Estimated by a model fitted to DFT

Within ML-predicted r²SCAN+rVV10, VIr3(100)/LiTl(100) is found to have a work of separation of 2.93 J/m².
Within ML-predicted r²SCAN+rVV10, diniobium carbide (201)/indium(101) is found to have a work of separation of 2.75 J/m².
gallium arsenide (110)/SrAu2O4(110) was studied in ML-predicted r²SCAN+rVV10, where its work of separation equals 1.84 J/m².
Within ML-predicted r²SCAN+rVV10, Ru7B3(0001)/VTc(111) is found to have a work of separation of 5.32 J/m².
Within ML-predicted r²SCAN+rVV10, Im-3m Mo(100) on P63/mcm Ti5Si3(10-10) is found to have a work of separation of 5.03 J/m².
Within ML-predicted r²SCAN+rVV10, Pm-3m NiAl(110) on P-4m2 AlGaAs2(112) [zincblende (110)] (remark: this method failed a lab check: work of separation) is found to have a work of separation of 1.5 J/m².
titanium(10-10)/calcium hydride (001) was studied in ML-predicted r²SCAN+rVV10 (remark: this method failed a lab check: work of separation), where its work of separation equals 1.77 J/m².
lanthanum fluoride selenide (10-12)/barium fluoride (111) was studied in ML-predicted r²SCAN+rVV10, where its work of separation equals 0.78 J/m².